These calculated values have been blurred a little, so none is exact

Within approximate HSE06, the S_C substitutional defect as a nearest neighbour of one F atom in an interstitial position in 4H-SiC is found to have a binding energy (positive if they attract) (S_C(+1) + F_i(-1) → S_C–F_i(0)) of 0.96 eV.
Within approximate HSE06, the 1NN complex of the Sn_Hf substitutional defect with Mg at a site normally held by Hf in monoclinic HfO2 is found to have a binding energy for Mg_Hf(-2) + Sn_Hf(-2) → Mg_Hf–Sn_Hf(-4) of -0.17 eV.
Substitutional S on the Si sublattice beside a C_Si substitution in silicon was studied in approximate HSE06, where its energy gain upon C_Si(0) + S_Si(+1) → C_Si–S_Si(+1) equals 0.95 eV.